Formula; Theory; Grain boundary segregation free energy [eV]
Mg dissolved in Al at 700 K; ML-r2SCAN meta-GGA; -0.31
Tl dissolved in Cu at 700 K; ML-r2SCAN meta-GGA; -0.73
Cl dissolved in Ti at 600 K; ML-r2SCAN meta-GGA; -0.38
Sb dissolved in Cu at 700 K; ML-r2SCAN meta-GGA; -0.72
O dissolved in Mo at 400 K; ML-r2SCAN meta-GGA; -2.66
In in Mo at 750 K; ML-r2SCAN meta-GGA; -0.91
As dissolved in Ni at 600 K; ML-r2SCAN meta-GGA; -0.63
Cr dissolved in Cu at 450 K; ML-r2SCAN meta-GGA; -0.31
Ba dissolved in Ag at 650 K; ML-r2SCAN meta-GGA; -1.34
Li dissolved in Ti at 400 K; ML-r2SCAN meta-GGA; -0.16
Zr dissolved in Rh at 900 K; ML-r2SCAN meta-GGA; -0.52
H dissolved in Ni at 750 K; ML-r2SCAN meta-GGA; -0.27
Fe dissolved in W at 550 K; ML-r2SCAN meta-GGA; -0.93
La in Mo at 850 K; ML-r2SCAN meta-GGA; -2.13
Ir in Mo at 600 K; ML-r2SCAN meta-GGA; -1.28
Hf dissolved in Al at 850 K; ML-r2SCAN meta-GGA; -0.32
F dissolved in Al at 450 K; ML-r2SCAN meta-GGA; -0.78
Ru in Ta at 600 K; ML-r2SCAN meta-GGA; -0.44
Cd dissolved in Ni at 600 K; ML-r2SCAN meta-GGA; -0.73
Bi in Ag at 450 K; ML-r2SCAN meta-GGA; -0.36
Pt dissolved in Al at 900 K; ML-r2SCAN meta-GGA; -0.55
Ga dissolved in Au at 400 K; ML-r2SCAN meta-GGA; -0.29
Cl dissolved in Co at 600 K; ML-r2SCAN meta-GGA; -1.24
Be in Ti at 550 K; ML-r2SCAN meta-GGA; -0.39